Output of a DFT surrogate for known or invented materials

1. Li-terminated LiAlO₂(101) covered by Na(110): ML-r2SCAN+rVV10 (remark: this method failed a lab check) work of separation W_sep 0.4 J/m²
2. RhSi(001) covered by Ru(0001): ML-r2SCAN+rVV10 (remark: this method failed a lab check) work of separation W_sep 4.1 J/m²
3. Ca-terminated CaTiO₃(010) covered by Mg(0001): ML-r2SCAN+rVV10 (remark: this method failed a lab check) work of separation W_sep 0.8 J/m²
4. CaWO₄(001) covered by Ag(001): ML-r2SCAN+rVV10 (remark: this method failed a lab check) work of separation W_sep 0.5 J/m²
5. ZrSi₂(111) covered by Pd(111): ML-r2SCAN+rVV10 (remark: this method failed a lab check) work of separation W_sep 4.1 J/m²
6. Ga(010) on Mo2C(111) (ζ-Fe2N structure): ML-r2SCAN+rVV10 (remark: this method failed a lab check) work of separation W_sep 2.9 J/m²
7. ZrC(001) covered by Na(110): ML-r2SCAN+rVV10 (remark: this method failed a lab check) work of separation W_sep 0.9 J/m²
8. Ru(0001) on SrMoO3(110) (cubic perovskite structure): ML-r2SCAN+rVV10 (remark: this method failed a lab check) work of separation W_sep 2.4 J/m²
9. Pt3Sn(111) on HfC(110) (rock salt structure): ML-r2SCAN+rVV10 (remark: this method failed a lab check) work of separation W_sep 4.0 J/m²
10. TaSi₂(0001) covered by Cr(110): ML-r2SCAN+rVV10 (remark: this method failed a lab check) work of separation W_sep 4.6 J/m²
11. SrO-terminated SrTiO₃(001) covered by Os(0001): ML-r2SCAN+rVV10 (remark: this method failed a lab check) work of separation W_sep 0.8 J/m²
12. MgO(110) covered by Hf(0001): ML-r2SCAN+rVV10 (remark: this method failed a lab check) work of separation W_sep 2.5 J/m²
13. Li₂O(110) covered by K(110): ML-r2SCAN+rVV10 (remark: this method failed a lab check) work of separation W_sep 0.3 J/m²
14. Fe(110) on TiAl-ended Ti3AlC(001) (antiperovskite structure): ML-r2SCAN+rVV10 (remark: this method failed a lab check) work of separation W_sep 3.6 J/m²
15. MoN(101̄0) covered by Y(0001): ML-r2SCAN+rVV10 (remark: this method failed a lab check) work of separation W_sep 3.4 J/m²
16. Sn-terminated CaSnO₃(010) covered by Cu(111): ML-r2SCAN+rVV10 (remark: this method failed a lab check) work of separation W_sep 1.6 J/m²